Estimated by a model fitted to DFT

IrGe(001) (Pnma)/Cs2ZrCl6(100) (Fm-3m) interface
functional: surrogate r2SCAN+rVV10
remark: this method failed a lab check: work of separation
work of separation: 0.27 J/m²

R-3m KLuS2(10-11) on P42/mnm MgF2(100)
functional: surrogate r2SCAN+rVV10
work of separation: 0.39 J/m²

Ta2Si(211) (I4/mcm)/TiC(100) (Fm-3m) interface
functional: surrogate r2SCAN+rVV10
work of separation: 3.21 J/m²

V8N(100) (P42/mnm)/Ag(110) (Fm-3m) interface
functional: surrogate r2SCAN+rVV10
work of separation: 2.92 J/m²

TiC(100) (Fm-3m)/CoF2(101) (P42/mnm) interface
functional: surrogate r2SCAN+rVV10
remark: this method failed a lab check: work of separation
work of separation: 1.13 J/m²

SrTl(100) (Pm-3m)/TiAl(110) (P4/mmm) interface
functional: surrogate r2SCAN+rVV10
work of separation: 2.18 J/m²

R-3m MoB2(10-14) on Fm-3m MgO(100)
functional: surrogate r2SCAN+rVV10
remark: this method failed a lab check: work of separation
work of separation: 1.21 J/m²

PtAl(110) (P213)/CsCl(110) (Pm-3m) interface
functional: surrogate r2SCAN+rVV10
remark: this method failed a lab check: work of separation
work of separation: 0.59 J/m²

La(001) in contact with TiC(001)
functional: surrogate r2SCAN+rVV10
remark: this method has passed no lab check, and failed one on pairs that react
work of separation: 2.17 J/m²

Cd(0001) in contact with B-terminated YB2(0001)
functional: surrogate r2SCAN+rVV10
remark: this method has passed no lab check, and failed one on pairs that react
work of separation: 2.15 J/m²

RhTe(10-10) (P63/mmc)/NiGe(001) (Pnma) interface
functional: surrogate r2SCAN+rVV10
work of separation: 1.59 J/m²

Li(110) (Im-3m)/Cr3C2(001) (Pnma) interface
functional: surrogate r2SCAN+rVV10
work of separation: 2.14 J/m²

VB2(10-12) (P6/mmm)/V3Si(100) (Pm-3n) interface
functional: surrogate r2SCAN+rVV10
work of separation: 4.5 J/m²

Co2MnSi(211) (Fm-3m)/NbN(10-11) (P-6m2) interface
functional: surrogate r2SCAN+rVV10
work of separation: 3.59 J/m²

I-42d ZnGeP2(101) on C2/m Al2O3(100)
functional: surrogate r2SCAN+rVV10
work of separation: 0.35 J/m²

Cu3Au(111) (Pm-3m)/RuB2(100) (Pmmn) interface
functional: surrogate r2SCAN+rVV10
work of separation: 3.18 J/m²

Au(110) (Fm-3m)/CuAu3(110) (Pm-3m) interface
functional: surrogate r2SCAN+rVV10
work of separation: 2.97 J/m²

Pt(111) (Fm-3m)/La2O2Se(0001) (P-3m1) interface
functional: surrogate r2SCAN+rVV10
remark: this method failed a lab check: work of separation
work of separation: 1.44 J/m²

Rh2P(110) (Fm-3m)/NiAs(10-11) (P63/mmc) interface
functional: surrogate r2SCAN+rVV10
work of separation: 2.53 J/m²

Nb2C(011) (Pnma)/LaMg(100) (Pm-3m) interface
functional: surrogate r2SCAN+rVV10
work of separation: 2.34 J/m²

Pa-3 CuS2(100) on Fm-3m SrCl2(111)
functional: surrogate r2SCAN+rVV10
remark: this method failed a lab check: work of separation
work of separation: 0.32 J/m²

P63/mcm Y5Ge3(10-10) on Fm-3m HoTe(100)
functional: surrogate r2SCAN+rVV10
work of separation: 1.55 J/m²

ErMg(111) (Pm-3m)/Ti6Ge5(110) (Ibam) interface
functional: surrogate r2SCAN+rVV10
work of separation: 2.88 J/m²

GaO2H(100) (Pnma)/PbBrF(001) (P4/nmm) interface
functional: surrogate r2SCAN+rVV10
work of separation: 0.22 J/m²

Cr(100) (Im-3m)/SrS2(112) (I4/mcm) interface
functional: surrogate r2SCAN+rVV10
remark: this method failed a lab check: work of separation
work of separation: 2.61 J/m²

NdAlO3(10-14) (R-3c)/AlP(110) (F-43m) interface
functional: surrogate r2SCAN+rVV10
work of separation: 1.66 J/m²

Tl(0001) in contact with PdSi(111)
functional: surrogate r2SCAN+rVV10
remark: this method has passed no lab check, and failed one on pairs that react
work of separation: 1.38 J/m²

ScGe(010) (Cmcm)/MoP(0001) (P-6m2) interface
functional: surrogate r2SCAN+rVV10
work of separation: 3.61 J/m²

Pd(001) in contact with layered boron nitride-type BN(0001)
functional: surrogate r2SCAN+rVV10
remark: this method failed its lab check
work of separation: 0.6 J/m²

TaNi2(001) (I4/mmm)/NbN(100) (Fm-3m) interface
functional: surrogate r2SCAN+rVV10
work of separation: 3.51 J/m²

V2AlC(10-10) (P63/mmc)/PdHg(110) (P4/mmm) interface
functional: surrogate r2SCAN+rVV10
work of separation: 1.66 J/m²

Sc(0001) on SnO(001) (litharge structure)
functional: surrogate r2SCAN+rVV10
remark: this method failed a lab check: a work of adhesion's change between two substrates
work of separation: 1.25 J/m²